Surrogate-model predictions

crystal & functional & remark & work of separation [J/m²] \\
\hline
cubic NaF(100) covered by cubic NaBr(100) & estimated r2SCAN+rVV10 & - & 0.23 \\
Pm-3m LaPb3(100) on F-43m ErAuSn(110) & estimated r2SCAN+rVV10 & this method failed a lab check: work of separation & 1.72 \\
hexagonal MoN(11-20) covered by cubic TaIr$_{3}$(111) & estimated r2SCAN+rVV10 & - & 4.36 \\
rhombohedral GaF$_{3}$(01-12) covered by MAX-phase Ti$_{2}$GaN(0001) & estimated r2SCAN+rVV10 & this method failed a lab check: work of separation & 2.84 \\
orthorhombic La$_{4}$O$_{4}$Se$_{3}$(100) covered by orthorhombic ZrPtGe(001) & estimated r2SCAN+rVV10 & this method failed a lab check: work of separation & 1.61 \\
pyrite-type PdAs$_{2}$(110) covered by rutile RuO$_{2}$(100) & estimated r2SCAN+rVV10 & - & 1.85 \\
cubic GaP(110) covered by Heusler Co$_{2}$FeSi(100) & estimated r2SCAN+rVV10 & this method failed a lab check: work of separation & 2.18 \\
tetragonal TaMoN(001) covered by orthorhombic W$_{2}$C(111) & estimated r2SCAN+rVV10 & - & 3.03 \\
monoclinic CoGe(001) covered by CsCl-type HoHg(110) & estimated r2SCAN+rVV10 & - & 3.06 \\
C2/m Ni3Sn4(001) on I-42m Cu2ZnSiTe4(001) & estimated r2SCAN+rVV10 & this method failed a lab check: work of separation & 0.98 \\
hexagonal Re(0001) covered by tetragonal TiAl(101) & estimated r2SCAN+rVV10 & - & 5.26 \\
rhombohedral Bi$_{2}$Te$_{2}$S(0001) covered by hexagonal TaSi$_{2}$(0001) & estimated r2SCAN+rVV10 & this method failed a lab check: work of separation & 0.84 \\